{"compound": "monoclinic C14H13NO", "space_group": "Pc, #7", "method": "ML-HSE06", "estimated band gap [eV]": 3.83}
{"compound": "melt-quenched amorphous zirconium gallium zinc oxide (Zr0.4Ga0.33Zn0.27O1.565)", "method": "ML-r2SCAN", "remark": "a learned potential made the glass", "static dielectric constant": 17.1}
{"compound": "Fm-3m Au(100) on R-3m Ca2PI(0001)", "method": "ML-r²SCAN+rVV10 with HSE06 band edges", "remark": "this method failed a lab check", "E_c − E_F at the interface [eV]": 1.26}
{"compound": "triclinic Al7InLa7SbO24", "space_group": "P1, #1", "method": "ML-r2SCAN", "total (electronic + ionic) dielectric constant": 34.8}
{"compound": "monoclinic H27C23S2N13", "space_group": "Cm, #8", "method": "ML-r²SCAN+rVV10", "hole eff. mass [m₀]": 9.8}
{"compound": "monoclinic Ti2TaCe4C8", "space_group": "P2/m, #10", "system": "(10-2)-oriented surface", "method": "ML-r2SCAN", "work function φ [eV]": 2.63}
{"compound": "monoclinic UBa2Tl3Se6", "space_group": "C2/m, #12", "method": "ML-r²SCAN+rVV10", "formation energy [eV atom⁻¹]": -1.38}
{"compound": "cubic Nb3TiC4", "space_group": "Pm-3m, #221", "system": "neutral V_Ti, Ti-rich limit", "method": "ML-r2SCAN", "formation enthalpy [eV]": 5.58}